Calculated results with some random noise added

{"formula": "beta-Ga2O3", "case": "point defect Va_O", "xc": "approximate HSE06", "ε(2+/0) − Ev [eV]": 3.09}
{"formula": "h-BN", "sg": "P63/mmc", "case": "N on B's site next to a vacancy of B", "xc": "approximate HSE06", "remark": "N_B–v_B(+2) may not be converged", "ε(2+/+) − Ev [eV]": 1.16}
{"formula": "α-quartz SiO2", "sg": "P3221", "case": "Al_Si–Mg_Si center", "xc": "approximate HSE06", "remark": "the host may rearrange around Al_Si–Mg_Si(+1); the host may rearrange around Al_Si–Mg_Si(0)", "ε(+/0) − Ev [eV]": 0.19}
{"formula": "monoclinic HfO2", "sg": "P21/c", "case": "interstitial O next to interstitial O", "xc": "approximate HSE06", "ε(2+/+) − Ev [eV]": 0.95}
{"formula": "wurtzite GaN", "sg": "P63mc", "case": "O on N's site next to Si on Ga's site", "xc": "approximate HSE06", "ε(2+/0) − Ev [eV]": 3.24}
{"formula": "4H-SiC", "sg": "P63mc", "case": "Be on Si's site next to Ga on Si's site", "xc": "approximate HSE06", "ε(2−/3−) − Ev [eV]": 1.93}
{"formula": "α-quartz GeO2", "sg": "P3121", "case": "P on Ge's site next to a vacancy of Ge", "xc": "approximate HSE06", "remark": "the host may rearrange around P_Ge–v_Ge(0); P_Ge–v_Ge can rearrange into a lower defect", "ε(0/−) − Ev [eV]": 3.43}
{"formula": "alpha-Al2O3", "sg": "R-3c", "case": "Ca_Al–Va_O center", "xc": "approximate HSE06", "ε(+/0) − Ev [eV]": 3.99}
{"formula": "baddeleyite (ZrO2)", "case": "Cl_O–Va_O center", "xc": "approximate HSE06", "ε(−/2−) − Ev [eV]": 5.4}
{"formula": "ZrHfO4", "sg": "Pc", "case": "F_O–Ga_Hf center, an ordered alloy", "xc": "approximate HSE06", "remark": "the host may rearrange around F_O–Ga_Hf(-2)", "ε(0/2−) − Ev [eV]": 5.2}
{"formula": "wurtzite AlN", "sg": "P63mc", "case": "S on N's site next to interstitial N", "xc": "approximate HSE06", "remark": "the host may rearrange around S_N–N_i(+2)", "ε(2+/+) − Ev [eV]": 1.54}
{"formula": "beta-Si3N4", "case": "C_Si–P_Si center", "xc": "approximate HSE06", "ε(+/0) − Ev [eV]": 3.38}
{"formula": "hexagonal La2O3", "sg": "P-3m1", "case": "N_O–H_i center", "xc": "approximate HSE06", "ε(0/2−) − Ev [eV]": 3.4}